Values estimated by a neural network for known or invented materials (not calculations)

With ML-r²SCAN+rVV10, we obtain for Pb(001) on Ta-ended Ta2N(0001) (ε-Fe2N structure) (remark: this method failed a lab check) a work of separation of 2.6 J/m2.
With ML-r²SCAN+rVV10, we obtain for Au(111) deposited on Y2O3(110) (remark: this method failed a lab check) a work of separation of 1.0 J/m2.
Calculations on Pd(001) deposited on Mo-terminated MoC(0001) with ML-r²SCAN+rVV10 (remark: this method failed a lab check) yield a work of separation of 5.1 J/m2.
Calculations on CuZn(110) on MgF2(110) (rutile structure) with ML-r²SCAN+rVV10 (remark: this method failed a lab check) yield a work of separation of 0.5 J/m2.
With ML-r²SCAN+rVV10, we obtain for Ce(111) on Si-ended Mo3Si(110) (A15 structure) (remark: this method failed a lab check) a work of separation of 3.3 J/m2.
Calculations on Ca(111) on LiF(110) (rock salt structure) with ML-r²SCAN+rVV10 (remark: this method failed a lab check) yield a work of separation of 0.5 J/m2.
With ML-r²SCAN+rVV10, we obtain for Li(110) deposited on Sc2O3(110) (remark: this method failed a lab check) a work of separation of 1.2 J/m2.
With ML-r²SCAN+rVV10, we obtain for Ir(111) on W2C(101) (ζ-Fe2N structure) (remark: this method failed a lab check) a work of separation of 4.6 J/m2.
With ML-r²SCAN+rVV10, we obtain for Pt(111) deposited on La2SiO5(100) (remark: this method failed a lab check) a work of separation of 1.1 J/m2.
With ML-r²SCAN+rVV10, we obtain for Rh(111) deposited on IrO2(100) (remark: this method failed a lab check) a work of separation of 2.9 J/m2.
Calculations on NiAl(110) on BeO(11−20) (wurtzite structure) with ML-r²SCAN+rVV10 (remark: this method failed a lab check) yield a work of separation of 0.6 J/m2.
Calculations on Au(001) on V2O5(001) (shcherbinaite structure) with ML-r²SCAN+rVV10 (remark: this method failed a lab check) yield a work of separation of 0.6 J/m2.
With ML-r²SCAN+rVV10, we obtain for Ag(111) deposited on Mo-terminated Mo3Si(110) (remark: this method failed a lab check) a work of separation of 2.8 J/m2.
Calculations on Pt(001) deposited on S-terminated Ti2SC(0001) with ML-r²SCAN+rVV10 (remark: this method failed a lab check) yield a work of separation of 2.4 J/m2.
Calculations on Sr(111) on Al2O3(100) (β-gallia structure) with ML-r²SCAN+rVV10 (remark: this method failed a lab check) yield a work of separation of 0.5 J/m2.
With ML-r²SCAN+rVV10, we obtain for Ru(0001) deposited on TiAl-terminated Ti3AlC(001) (remark: this method failed a lab check) a work of separation of 4.4 J/m2.
With ML-r²SCAN+rVV10, we obtain for Ag(001) deposited on Pd2Si(11−21) (remark: this method failed a lab check) a work of separation of 2.3 J/m2.
Calculations on Os(0001) deposited on rutile-structured TiO2(101) with ML-r²SCAN+rVV10 (remark: this method failed a lab check) yield a work of separation of 1.7 J/m2.
With ML-r²SCAN+rVV10, we obtain for Mo(110) deposited on Ta2O5(100) (remark: this method failed a lab check) a work of separation of 2.0 J/m2.
With ML-r²SCAN+rVV10, we obtain for Au(001) deposited on ScN(001) (remark: this method failed a lab check) a work of separation of 1.4 J/m2.
Calculations on In(101) deposited on Ta2Si(101) with ML-r²SCAN+rVV10 (remark: this method failed a lab check) yield a work of separation of 2.5 J/m2.
With ML-r²SCAN+rVV10, we obtain for Pt(111) deposited on ZrC(001) (remark: this method failed a lab check) a work of separation of 3.5 J/m2.
Calculations on Ag(111) deposited on Pd2Si(0001) with ML-r²SCAN+rVV10 (remark: this method failed a lab check) yield a work of separation of 2.3 J/m2.
Calculations on CuAu(101) deposited on diamond-structured C(110) with ML-r²SCAN+rVV10 (remark: this method failed a lab check) yield a work of separation of 2.6 J/m2.